formula	symmetry	system	functional	κ_lat (grain size 100 nm) [W m⁻¹ K⁻¹]
sodium dysprosium cadmium telluride (NaDyCdTe3)	Cmcm	T = 300 K	ML-r2SCAN+rVV10	0.69
AgGeLa3S7	P63	T = 300 K	ML-DFT-r2SCAN	1.41
cadmium magnesium sulfide (Cd2MgS3)	Imm2	T = 300 K	ML-DFT-r2SCAN	3.78
KBa2Mg2Mn3As5	P4/nmm	at 300 K	ML-r2SCAN+rVV10	2.22
CaY2O4	Cmcm	at 300 K	ML-DFT-r2SCAN	4.24
SnNb2Te6	C2/c	at 300 K	ML-DFT-r2SCAN	1.21
Cs2PbTe4	Pnma	at 300 K	ML-r2SCAN+rVV10	0.335
AsBeSbSn	I212121	T = 300 K	ML-r2SCAN+rVV10	6.8